Machine-learning estimates for real and hypothetical materials (not calculations)

| Compound | Symmetry | System | Method | Remark | (0/+1) donor level above the valence band [eV] |
|---|---|---|---|---|---|
| Pb5Ti5O14 | P1, triclinic | Ga in an interstitial position | ML-DFT-HSE06 | further charges may be stable | 1.2 |
| CaLaGaO4 | P2_12_12_1, orthorhombic | Ga antisite on the La site | ML-DD-RSH-CAM | further charges may be stable | 1.8 |
| Sr3Al2As4 | C2/c, monoclinic | Al-site Cr | ML-DFT-HSE06 | further charges may be stable | 0.1 |
| AgAuO2 | P2_1/c, monoclinic | H in an interstitial position | ML-DFT-HSE06 | further charges may be stable | 1.7 |
| Ni6HfO8 | Fm-3m, cubic | O monovacancy | ML-DFT-HSE06 | further charges may be stable | 2.2 |
| spinel MgCr2S4 | - | S-site F | ML-DFT-HSE06 | further charges may be stable | 1.9 |
| GeIrTe | P2_1, monoclinic | Te-site I | ML-DD-RSH-CAM | further charges may be stable | 0.8 |
| Cu4TiSe4 | I-42m, tetragonal | interstitial Cu | ML-DFT-HSE06 | further charges may be stable | 1.6 |
| SnS | Pnma, orthorhombic | Sn-site P | ML-DFT-HSE06 | further charges may be stable | 1.1 |
| SrW2TeO9 | P21 | Te on W's site | ML-r2SCAN with HSE06 band edges | further charges may be stable | 1.2 |
| Rb2Cu2NpTe4 | C2/m | F on Te's site | ML-r2SCAN+rVV10 with HSE06 band edges | further charges may be stable | 0.6 |
| Li8N2S | I4_1md, tetragonal | Li-site Tb | ML-DFT-HSE06 | further charges may be stable; 4f levels left out | 2.8 |
| Mg2V2O7 | P-1 | Cu on Mg's site | ML-r2SCAN with HSE06 band edges | further charges may be stable | 1.2 |
| Mg2Mn3O8 | P63mc | Mn on Mg's site | ML-r2SCAN with HSE06 band edges | further charges may be stable | 2.4 |
| Y3ONS2 | C2/m | F on O's site | ML-DFT-HSE06 | further charges may be stable | 3.2 |
| Sr2ScInS5 | Cmc21 | S vacancy | ML-r2SCAN with HSE06 band edges | further charges may be stable | 1.9 |
| LiAsSe2 | Cc, monoclinic | As-site N | ML-DFT-HSE06 | further charges may be stable | 0.3 |
| Mg4Zn3SnP2N4 | Pm, monoclinic | Sn-site Al | ML-r2SCAN with HSE06 band edges | further charges may be stable | 0.0 |
| Ga2O3 | C2/m | Ge on Ga's site | ML-DD-RSH-CAM | further charges may be stable | 5.7 |
| Lu2V6NiO19 | C222 | Cl on O's site | ML-r2SCAN with HSE06 band edges | further charges may be stable | 2.7 |
| Ge2SiSb3 | C2/m, monoclinic | Sb monovacancy | ML-DFT-HSE06 | further charges may be stable | 0.0 |
| SrSiF6 | R-3m | F vacancy | ML-r2SCAN with HSE06 band edges | further charges may be stable | 6.9 |
| BeZnSn2As4 | I-4 | Sb on Sn's site | ML-r2SCAN with HSE06 band edges | further charges may be stable | 1.0 |
| ZnGa(CN2)N | Pmc2_1, orthorhombic | N antisite on the Ga site | ML-DFT-HSE06 | further charges may be stable | 0.9 |
| ZrS3 | P2_1/m, monoclinic | S-site F | ML-r2SCAN+rVV10 with HSE06 band edges | further charges may be stable | 1.9 |
| PdS | P4_2/m, tetragonal | H in an interstitial position | ML-r2SCAN with HSE06 band edges | further charges may be stable | 0.9 |
| MoO3 | Pna2_1, orthorhombic | O-site F | ML-DD-RSH-CAM | further charges may be stable | 3.3 |
| Li3BO3 | P21/c | Zr on Li's site | ML-DFT-HSE06 | further charges may be stable | 5.4 |
| beta-SnB4O7 | - | O-site N | ML-DD-RSH-CAM | further charges may be stable | 0.6 |
| YPS | Pnma | Cl on S's site | ML-DD-RSH-CAM | further charges may be stable | 0.7 |
| HfO2 | Pca21 | Mg on Hf's site | ML-DD-RSH-CAM | further charges may be stable | 1.6 |
| Ba3ZnPtO6 | R-3c, rhombohedral | O-site N | ML-DD-RSH-CAM | further charges may be stable | 1.6 |